Compound & Symmetry & Method & Total integrated IR intensity [km/mol] \\
\hline
TaCu₂LiS₄ & P-42m, No. 111 & ML-r²SCAN & 756 \\
Zr₂RaO₅ & C2/m, No. 12 & ML-r2SCAN and HSE06 & 9029 \\
La₃S₂O₁₀H₂ & P2₁/c, No. 14 & ML-r2SCAN+U and HSE06 & 12253 \\
In4SnSe8 & P-4 & ML-r2SCAN+rVV10 and r2SCAN & 2307 \\